Machine-learning estimates, not calculations

Task: estimate the surrogate HSE06 result for a Ca dopant on a Si site neighboring a N dopant on an O site (Ca_Si–N_O) in α-quartz O2Si.
Answer: binding energy Eb for Fermi level at the valence band maximum (positive = bound) 3.73 eV

Q: What does surrogate HSE06 give for a Ti dopant on a Ga site neighboring H in an interstitial position (Ti_Ga–H_i) in zinc blende AsGa?
A: The binding energy Eb for neutral pair from neutral constituents (positive = bound) is 1.22 eV.

Task: estimate the ML-HSE06 result for a Zn dopant on an Al site neighboring Cl in an interstitial position (Zn_Al–Cl_i) in α-Al2O3 [R-3c].
Answer: binding energy Eb for (Zn_Al-Cl_i)^{1+} formed from Zn_Al^{0} + Cl_i^{1+} (positive = bound) 0.92 eV

Task: estimate the ML-predicted HSE06 result for a Ta dopant on a Zr site neighboring Li in an interstitial position (Ta_Zr–Li_i) in baddeleyite (O2Zr).
Answer: binding energy Eb for (Ta_Zr-Li_i)^{2+} formed from Ta_Zr^{1+} + Li_i^{1+} (positive = bound) -0.09 eV

Q: What does surrogate HSE06 give for an In dopant on a La site neighboring an Y dopant on a La site (In_La–Y_La) in hexagonal La2O3?
A: The binding energy Eb for (In_La-Y_La)^{1+} formed from In_La^{0} + Y_La^{1+} (positive = bound) is 0.25 eV.

Task: estimate the ML-predicted HSE06 result for a Ga dopant on a Zr site neighboring Na in an interstitial position (Ga_Zr–Na_i) in zircon-type O4SiZr.
Answer: binding energy Eb for (Ga_Zr-Na_i)^{1+} formed from Ga_Zr^{0} + Na_i^{1+} (positive = bound) 0.56 eV

Task: estimate the ML-estimated HSE06 result for a N dopant on an O site neighboring an Y dopant on a Zn site (N_O–Y_Zn) in wurtzite OZn.
Answer: binding energy Eb for (N_O-Y_Zn)^{1+} formed from N_O^{0} + Y_Zn^{1+} (positive = bound) 0.1 eV

Q: What does ML-predicted HSE06 give for a Ge dopant on a Hf site neighboring a Mg dopant on a Hf site (Ge_Hf–Mg_Hf) in HfO4Zr [Pc] (chemically ordered alloy)?
A: The binding energy Eb for (Ge_Hf-Mg_Hf)^{4-} formed from Ge_Hf^{2-} + Mg_Hf^{2-} (positive = bound) is -0.26 eV.

Task: estimate the estimated HSE06 result for a B dopant on a Si site neighboring F in an interstitial position (B_Si–F_i) in N2OSi2 [Cmc2_1].
Answer: binding energy Eb for Fermi level in the middle of the gap (positive = bound) -0.71 eV

Task: estimate the ML-estimated HSE06 result for a Ba dopant on an In site neighboring Zn on the In site (Ba_In–Zn_In) in GaInO4Zn [P2/m] (chemically ordered alloy).
Answer: binding energy Eb for (Ba_In-Zn_In)^{0} formed from Ba_In^{0} + Zn_In^{0} (positive = bound) 0.7 eV

Task: estimate the ML-HSE06 result for a S dopant on an O site neighboring an Y dopant on a Ga site (S_O–Y_Ga) in beta-Ga2O3.
Answer: binding energy Eb for (S_O-Y_Ga)^{2+} formed from S_O^{2+} + Y_Ga^{0} (positive = bound) -0.05 eV

Q: What does estimated HSE06 give for a P dopant on a Ga site neighboring interstitial Ga (P_Ga–Ga_i) in wurtzite GaN [P6_3mc]?
A: The binding energy Eb for Fermi level in the middle of the gap (positive = bound) is -0.54 eV.

Q: What does surrogate HSE06 give for a Ti dopant on an In site neighboring a W dopant on an In site (Ti_In–W_In) in bixbyite In2O3 [Ia-3]?
A: The binding energy Eb for (Ti_In-W_In)^{4+} formed from Ti_In^{1+} + W_In^{3+} (positive = bound) is -0.75 eV.

Q: What does ML-estimated HSE06 give for an As dopant on an O site neighboring a Sr dopant on a Hf site (As_O–Sr_Hf) in baddeleyite-type HfO2?
A: The binding energy Eb for neutral pair from neutral constituents (positive = bound) is 3.83 eV.

Task: estimate the ML-estimated HSE06 result for a N dopant on a Te site neighboring Li in an interstitial position (N_Te–Li_i) in zinc blende CdTe.
Answer: binding energy Eb for (N_Te-Li_i)^{0} formed from N_Te^{1-} + Li_i^{1+} (positive = bound) 0.48 eV

Q: What does ML-estimated HSE06 give for substitutional Se neighboring vanadium in an interstitial position in Si-I?
A: The binding energy Eb for (Se_Si-vanadium_i)^{0} formed from Se_Si^{0} + vanadium_i^{0} (positive = bound) is 1.23 eV.

Task: estimate the ML-HSE06 result for an Al dopant on a Si site neighboring a Zn dopant on a Si site (Al_Si–Zn_Si) in β-N4Si3.
Answer: binding energy Eb for (Al_Si-Zn_Si)^{1-} formed from Al_Si^{1-} + Zn_Si^{0} (positive = bound) 0.36 eV

Q: What does ML-estimated HSE06 give for Y on Sn's site next to Zn on Sn's site in α-SnO [P4/nmm]?
A: The binding energy Eb for neutral pair from neutral constituents (positive = bound) is 0.6 eV.

Q: What does ML-estimated HSE06 give for a vacancy of As next to interstitial Cl in zinc-blende AlAs [F-43m]?
A: The binding energy Eb for neutral pair from neutral constituents (positive = bound) is 2.55 eV.

Q: What does surrogate HSE06 give for a B dopant on a La site neighboring a Ta dopant on an Al site (B_La–Ta_Al) in rhombohedral perovskite AlLaO3?
A: The binding energy Eb for (B_La-Ta_Al)^{2-} formed from B_La^{2-} + Ta_Al^{0} (positive = bound) is 1.73 eV.

Task: estimate the ML-HSE06 result for Al on C's site next to Mg on C's site in 4H-SiC [P63mc].
Answer: binding energy Eb for neutral pair from neutral constituents (positive = bound) 1.52 eV

Q: What does ML-estimated HSE06 give for B on C's site next to interstitial H in C [Fd-3m]?
A: The binding energy Eb for (B_C-H_i)^{1-} formed from B_C^{1-} + H_i^{0} (positive = bound) is -0.21 eV.

Q: What does ML-predicted HSE06 give for Sr on Sn's site next to Sr on Sn's site in rutile SnO2 [P42/mnm]?
A: The binding energy Eb for Fermi level in the middle of the gap (positive = bound) is 0.51 eV.

Q: What does ML-estimated HSE06 give for a Mn dopant on a Mg site neighboring Co in an interstitial position (Mn_Mg–Co_i) in B1 MgO?
A: The binding energy Eb for (Mn_Mg-Co_i)^{2+} formed from Mn_Mg^{0} + Co_i^{2+} (positive = bound) is 0.5 eV.